# Machine-learning estimates

Calculations on the H interstitial in niobium selenide Nb₂Se₉ [P1̄, no. 2] with ML-HSE (remark: further charges may be stable) yield a transition level above valence band (0/-1) of 0.6 eV. With ML-HSE, we obtain for NaLi2P [Pmmn] a predicted band gap of 1.6 eV. Calculations on Fe3CoB3 [I-4m2] with ML-r²SCAN yield a shear modulus of 146 GPa. With ML-r2SCAN+rVV10, we obtain for amorphous silicon zirconium oxynitride (Zr/(Si+Zr) = 0.08, N/(N+O) = 0.91) (remark: a learned potential made the glass) a density of 3.3 g/cm³. With ML-r2SCAN+rVV10, we obtain for amorphous Mn₀.₂₉Ge₀.₃₈S₀.₃₃ (remark: a learned potential made the glass) a density of 4.5 g/cm³. Calculations on Mn₄ZnGaNi₄Pd₁₀ [R3̄, no. 148] with ML-r²SCAN yield a plasma frequency of 4.3 eV. With ML-r²SCAN, we obtain for intermetallic Mg₈Zn₄FePt [R3̄m, no. 166] a formation energy of -0.2 eV/atom. With ML-r2SCAN+rVV10, we obtain for cubic BaMoO₃(111) covered by tetragonal Sn(101) (remark: this method failed a lab check) a work of separation of 2.1 J/m². Calculations on the interface between PdSn and c-BN(001) with ML-r2SCAN with HSE06 band edges (remark: this method failed a lab check) yield an electron barrier of 3.3 eV. Calculations on the interface between NiSb and Si(110), with Sb segregation with ML-r²SCAN yield an interface energy of 0.7 J/m². With ML-r2SCAN+rVV10, we obtain for bilayer Ta3SeI7 (remark: this method failed a lab check) a work of separation of 0.26 J/m². With ML-r²SCAN, we obtain for the magnesium gallium vanadium nitride Mg₂GaVN₄ [Pmn2₁, no. 31] (remark: without LO-TO splitting) a highest zone-center phonon of 836 cm-1. With ML-r²SCAN, we obtain for the (110) surface of BSb [F-43m] a surface energy of 1.2 J/m2. With ML-r²SCAN, we obtain for K₆Y₂Zn₃Ag₂Ge₃Se₁₆ [Pm, no. 6] (remark: without LO-TO splitting) a highest zone-center phonon of 303 cm-1. Calculations on Na2La9Ta3N10 [P-3m1] with ML-r2SCAN+rVV10 yield a shear modulus of 33 GPa. Calculations on one molybdenum and one zirconium atom with their lattice sites swapped in zirconium tantalum molybdenum sulfide Zr₂₇Ta₈Mo₄S₉ [P2/m, no. 10] (charge: 0) with ML-r²SCAN yield an energy to exchange two nearby atoms of 0.7 eV. With ML-r2SCAN with HSE06 band edges, we obtain for a Ho substitutional on Ca in calcium hafnium oxide CaHfO₃ [Pnma, no. 62] (remark: further charges may be stable; 4f levels left out) a transition level above valence band (+1/0) of 5.9 eV. Calculations on the vanadium tantalum telluride VTaTe₄ [P3̄m1, no. 164] with ML-r2SCAN+rVV10 yield a formation energy of -0.4 eV/atom. With ML-r2SCAN+rVV10, we obtain for the caesium chloride-type RuSi(110)/Tl(0001) interface (remark: this method failed a lab check) a work of separation of 1.4 J/m². With ML-r2SCAN+rVV10, we obtain for C30Ga22O2 [P-1] a predicted band gap of 0.0 eV. Calculations on SmMoO₄F [P2₁/c, no. 14] with ML-HSE (remark: 4f levels left out) yield a predicted band gap of 5.4 eV. Calculations on the (010) surface plane of lithium bismuth sulfide Li₂BiS₃ [Immm, no. 71] with ML-RPBE yield an adsorption energy of CO by RPBE of -0.1 eV. With ML-r2SCAN+U, we obtain for the thallium molybdenum fluoride Tl₂MoF₅ [C2/c, no. 15] a shear modulus of 10 GPa. With ML-r2SCAN with hybrid band edges, we obtain for an a-Ca₂Dy₂O₅/GaN gate stack (remark: a learned potential made the glass; this method failed a lab check; 4f levels left out) an electron barrier of 1.2 eV.